The numbers that follow are not calculations or measurements: all are machine-learned estimates of what the specified method would give. Some random noise has been added.

As for a defect pair of substitutional manganese on the zirconium site and a zirconium monovacancy (MnZr–VZr) in monoclinic ZrO2 (No. 14), the pairing energy (positive if bound) for neutral pair from neutral constituents with estimated DFT-HSE06 comes out at 1.35 eV.
Applied to vanadium in an interstitial position paired with Pd in an interstitial position in alpha-quartz SiO2, estimated DFT-HSE06 gives the binding energy Eb (neutral pair from neutral constituents, isolated defects minus complex) as about 2.09 eV.
Using estimated DFT-r2SCAN, we find that the bulk-to-interface transfer energy (dopant energy at the best interface site minus that in the semiconductor) for interstitial Mn where ZrW$_2$ meets Si(110) (remark: an idealized interface) is -1.9 eV.
Checked the estimated DFT-r2SCAN dopant segregation energy for interstitial Nb where Cr (bcc) meets SiGe(110) (remark: an idealized interface) and got -2.9 eV.
Based on estimated r2SCAN+rVV10, the impurity-modified work of separation for an overlayer of Tl(0001) on PtCoO$_2$(11$\bar{2}$0) (delafossite structure) with H at 1.50 monolayer coverage at the buried interface (remark: this method has passed no lab check, and failed one on pairs that react) is estimated at 0.89 J m⁻².
The short answer is that the estimated DFT-HSE06 total cluster binding energy for a complex of one vacancy and one As and one P on adjoining lattice sites in diamond cubic Si (Fd-3m) (remark: all defects neutral) is 3.6 eV.
For a single Sn atom replacing Ge at the buried interface of ZrSi$_2$-covered Ge(001) (remark: an idealized interface), estimated DFT-r2SCAN gives the segregation energy per dopant atom as 0.05 eV.
System: the W(110)/TaN(110) (rock salt structure) boundary decorated with 0.17 ML of H (remark: this method has passed no lab check, and failed one on pairs that react); functional: estimated r2SCAN+rVV10; relaxed adhesion energy (work per area to split the interface, minimized over which surface keeps the impurity): 4.2 J m⁻².
Turning to the complex formed by Al incorporated on the Ga sublattice and the Ta interstitial in GaAs, the estimated DFT-HSE06 association energy (energy released on pairing) for neutral defects amounts to 0.71 eV.
The estimated DFT-r2SCAN result for the minimum segregation energy (interface minus semiconductor interior, at the most favourable site) of a single S interstitial placed at the Sc$_2$Sb-on-SiGe(001) interface (remark: an idealized interface) is -5.0 eV.
Estimated DFT-HSE06 puts the pair binding energy for neutral pair from neutral constituents (positive means attraction) for the Cu_i–Ru_i pair in gallium phosphide at about 0.3 eV.
The estimated DFT-HSE06 capture energy (drop in energy on adding one neutral interstitial to the neutral cluster) for diamond-cubic Ge (Fd-3m, cubic) containing an interstitial Cu atom attached to the dopant-decorated vacancy In4V is about 1.41 eV.
If estimated DFT-HSE06 is used for a pair made of Bi at the O position and interstitial Li in wurtzite BeO (No. 186), the resulting pair binding energy (isolated defects minus complex) for neutral pair from neutral constituents is 3.41 eV.
Result for the interface between Ni(001) and RuO$_2$(110) (rutile structure) containing Si at a dose of 3.8e14 cm^-2 (remark: this method has passed no lab check, and failed one on pairs that react), estimated r2SCAN+rVV10 level, relaxed work of separation (cost per unit area of detaching the film, with the impurity on the more favourable face): 2.7 J m⁻².
The estimated r2SCAN+rVV10 data give the relaxed work of adhesion for a film of Bi(0001) on Al-terminated V$_2$AlC(0001) (211 MAX structure) with Cl impurities at 8.7e14 cm⁻² at the interface (remark: this method has passed no lab check, and failed one on pairs that react) as about 0.30 J m⁻².
Estimated DFT-HSE06 binding energy (positive if they attract) (between neutral defects) for a pair made of As at the Hf position and an interstitial Ru atom (As$_{\mathrm{Hf}}$–Ru$_{\mathrm{i}}$) in m-hafnia: 2.0 eV.
This section concerns a nearest-neighbor Bi_O–Cl_O pair in α-SnO, whose E_bind for neutral pair from neutral constituents (positive = bound) in estimated DFT-HSE06 is 0.40 eV.
